Estimates, from a fitted model

Each compound, then its ML-estimated E_g [electron volts]
Na$_{2}$Cd$_{3}$S$_{4}$ (P2/c): 2.71
CdS$_{0.1}$Se$_{0.9}$: 1.74
Li2SnPbSe4: 1.27
TaAg$_{3}$Se$_{4}$ (P$\bar{4}$3m): 2.29
AlAg(WO$_{4}$)$_{2}$ (P2/c): 3.15
BaY2Se4: 2.29
NdFeSe3: 0.59
Na$_{7.8}$Cu$_{0.2}$N$_{2}$Te: 1.57